Values estimated by a neural network for materials that may not exist:

## titanium vanadium germanide (Ti$_{3}$VGe$_{4}$) (space group P3m1, trigonal)
ML-r2SCAN results
estimated band gap: 0.00 eV

## Sr3LaAsS2Se (space group P2/c)
ML-r²SCAN+rVV10 results
estimated band gap: 1.06 eV

## S$_{4}$Te$_{3}$ (space group Pm$\bar{3}$m, cubic)
ML-r2SCAN results
estimated band gap: 0.00 eV

## scandium magnesium hafnium nitride (Sc$_{2}$MgHfN) (space group P4/mmm, tetragonal)
ML-r2SCAN results
estimated band gap: 0.00 eV

## Ba$_{4}$Co$_{2}$O$_{25}$Pd$_{2}$Ti$_{10}$ (space group P3m1, trigonal)
ML-r²SCAN+U results
estimated band gap: 1.45 eV

## Bi3SeBr7 (space group P3m1)
ML-r²SCAN+rVV10 results
estimated band gap: 2.43 eV

## HfMnPt$_{2}$S$_{12}$Ti$_{2}$ (space group Cc, monoclinic)
ML-r²SCAN+rVV10 results
estimated band gap: 0.31 eV

## As$_{2}$BaO$_{8}$Si (space group C2/m, monoclinic)
ML-r2SCAN results
estimated band gap: 4.39 eV